ML estimates for materials that may not exist (not calculations)

compound; space group; case; theory; result
(0001)-oriented rhombohedral Sc2CoZn3 surface; R-3m, no. 166; -; ML-RPBE; hydrogen adsorption energy calculated with the RPBE functional -0.46 eV
(01-12)-oriented rhombohedral Ta3TiFe30Mo10 surface; R3m, no. 160; -; an ML model of the study of adsorption in HSE06 (starting from r2SCAN+rVV10's structures); adsorption energy E_ads of CO calculated with the HSE06 hybrid functional -2.35 eV
(11-21)-oriented hexagonal Cr2ZnC surface; P6_3/mmc, no. 194; -; ML-RPBE; oxygen adsorption energy calculated with the RPBE functional -1.14 eV
(112)-oriented tetragonal TaCoMg2 surface; I4/mmm, no. 139; -; ML-r2SCAN; hydrogen adsorption energy calculated with the r²SCAN functional -0.91 eV
(100)-oriented tetragonal NdCu4Al8 surface; I4/mmm, no. 139; -; ML-BEEF-vdW, on RPBE's structures; O adsorption energy (BEEF-vdW) -1.93 eV
(100)-oriented monoclinic CaNd3Sc9Te7 surface; P2_1/m, no. 11; -; ML-r2SCAN; nitrogen adsorption energy calculated with the r²SCAN functional -3.12 eV
Sc3PtGe2; Pnma; (100) surface; an ML model of the study of adsorption in HSE06 (starting from r2SCAN+rVV10's structures); HSE06 adsorption energy of H -1.04 eV
(10-2)-oriented triclinic Cu7Zn4Ga surface; P-1, no. 2; -; ML-r2SCAN; carbon adsorption energy calculated with the r²SCAN functional 3.65 eV
(112)-oriented tetragonal CeZn2Al2 surface; I4/mmm, no. 139; -; ML-RPBE; hydrogen adsorption energy calculated with the RPBE functional -0.18 eV
(001)-oriented tetragonal LiCo2Rh surface; P4mm, no. 99; -; ML-RPBE; nitrogen adsorption energy calculated with the RPBE functional -0.09 eV
(11-21)-oriented hexagonal La2Pt6P3 surface; P-62m, no. 189; -; ML-RPBE; hydrogen adsorption energy calculated with the RPBE functional -0.33 eV
(102)-oriented orthorhombic WSb2 surface; Pnma, no. 62; -; an ML model of the study of adsorption in HSE06+D4 (starting from r2SCAN's structures); HSE06-D4 adsorption energy of NH3 -1.03 eV
(111)-oriented tetragonal Ta2WAu surface; P4/nmm, no. 129; -; ML-r2SCAN; sulfur adsorption energy calculated with the r²SCAN functional -3.29 eV
(0001)-oriented rhombohedral Ti3MoC4 surface; R-3m, no. 166; -; ML-RPBE; nitrogen adsorption energy calculated with the RPBE functional -0.93 eV
(210)-oriented tetragonal CrRhPt2 surface; P4_2/mmc, no. 131; -; ML-RPBE; oxygen adsorption energy calculated with the RPBE functional -0.06 eV
(010)-oriented orthorhombic Al2Hf3 surface; Cmcm, no. 63; -; ML-r2SCAN; hydrogen adsorption energy calculated with the r²SCAN functional -0.88 eV
(121)-oriented orthorhombic calcium zirconium borate surface; Imma, no. 74; -; ML-RPBE; nitrogen adsorption energy calculated with the RPBE functional 2.60 eV
MgAlBO4; P1; (102) surface; an ML model of the study of adsorption in HSE06 (starting from r2SCAN's structures); HSE06 adsorption energy of F 0.29 eV
(011)-oriented orthorhombic Te7Se4 surface; P2_12_12, no. 18; -; ML-RPBE; carbon adsorption energy calculated with the RPBE functional 4.32 eV
(0001)-oriented trigonal Tb4Te3S surface; P312, no. 149; -; ML-r2SCAN; hydrogen adsorption energy calculated with the r²SCAN functional -1.25 eV
(010)-oriented orthorhombic La2Ga4O9 surface; Pbam, no. 55; -; ML-BEEF-vdW, on RPBE's structures; CO adsorption energy (BEEF-vdW) -0.33 eV
(001)-oriented triclinic Ta4Si2NiW2 surface; P-1, no. 2; -; ML-RPBE; hydrogen adsorption energy calculated with the RPBE functional -0.84 eV
PrCo4As12; Im-3; (111) surface; an ML model of the study of adsorption in HSE06 (starting from r2SCAN+rVV10's structures); adsorption energy E_ads of HCOO calculated with the HSE06 hybrid functional -1.72 eV
(110)-oriented orthorhombic Al3GaO6 surface; Cmc2_1, no. 36; -; ML-RPBE; hydrogen adsorption energy calculated with the RPBE functional 1.08 eV
(130)-oriented orthorhombic Zr4C2As surface; Cmcm, no. 63; -; ML-RPBE; hydrogen adsorption energy calculated with the RPBE functional -1.25 eV
(331)-oriented cubic Cu2AgBi surface; Fm-3m, no. 225; -; an ML model of the study of adsorption in HSE06 (starting from r2SCAN's structures); HSE06 adsorption energy of H -0.07 eV
(110)-oriented orthorhombic CaRuAl2 surface; Cmcm, no. 63; -; ML-RPBE; carbon adsorption energy calculated with the RPBE functional 2.35 eV
GaGeIr2Pt5Rh3; P4/mmm; (110) surface; an ML model of the study of adsorption in HSE06+D4 (starting from r2SCAN's structures); ΔE_S* (HSE06+D4) -2.26 eV
Pd2CoGe; P21/m; (10-1) surface; an ML model of the study of adsorption in HSE06 (starting from r2SCAN+rVV10's structures); HSE06 adsorption energy of O 0.93 eV
(101)-oriented tetragonal MgTiIn2 surface; P4/mmm, no. 123; -; ML-r2SCAN; ΔE_ads(CO) at the r²SCAN level -1.84 eV
(01-15)-oriented rhombohedral Ta3Au3C2 surface; R-3m, no. 166; -; ML-RPBE; oxygen adsorption energy calculated with the RPBE functional -1.56 eV
(110)-oriented orthorhombic Sr2Pd3Ga3 surface; Immm, no. 71; -; ML-BEEF-vdW, on RPBE's structures; S adsorption energy (BEEF-vdW) -2.02 eV